{"compound": "Mg4PtGa12", "space_group": "P-6m2, No. 187", "method": "ML-DFT-PBEsol", "phonon-limited resistivity at 300 K [μΩ cm]": 23.2}
{"compound": "BaV2ZnCoO8", "space_group": "P2, No. 3", "method": "ML-r2SCAN+U", "hole mass [m_e]": 11.9}
{"compound": "Ir(111) on a Mo2C(111) (ζ-Fe2N structure) substrate", "method": "ML-r2SCAN+rVV10", "remark": "this method failed a lab check", "work of separation [J/m²]": 4.19}
{"compound": "SrMgSnS3", "space_group": "P21/m, No. 11", "system": "at a temperature of 300 K", "method": "ML-DFT (r2SCAN)", "isotopically pure lattice thermal conductivity [W/(m K)]": 1.43}
{"compound": "MnInAlSe4", "space_group": "Ccce, No. 68", "method": "ML-hybrid DFT (HSE06)", "predicted band gap [eV]": 1.47}
{"compound": "SrSnO3/Ba0.5Pb0.5Hf0.75Ge0.25O3 heterostructure, strained to KNbO3 (001)", "method": "an ML model of a dielectric-dependent hybrid with spin–orbit coupling", "remark": "this method failed a lab check", "hole barrier from the first layer into the second [eV]": -1.22}
{"compound": "Tl(NO₃)₂", "space_group": "P1", "system": "nitrogen-on-thallium antisite", "method": "ML-r2SCAN with HSE06 band edges", "remark": "further charges may be stable", "transition level above valence band (+1/0) [eV]": 1.29}
{"compound": "Mg2Ga2SeS4", "space_group": "P-3m1", "method": "ML-r2SCAN and r2SCAN+rVV10", "electronic permittivity": 5.49}